* Gd22YAg7O45 [P-3]: ML-HSE06 real part of the refractive index 2.2
* tetragonal Ag24 Au4 Ba3 Sr2 [I4/mmm, no. 139]: ML-r2SCAN Fermi-level density of states g(E_F) in the presence of SOC 0.30 per eV per atom
* Ti3VC4 [Cm]: ML-r2SCAN D_calc 5.0 g cm⁻³
* orthorhombic Mn1 S4 Si1 V2 [Pmn21, no. 31], (110) facet: ML-r2SCAN isotropic part of the surface stress tensor (positive for tension) 0.2 N/m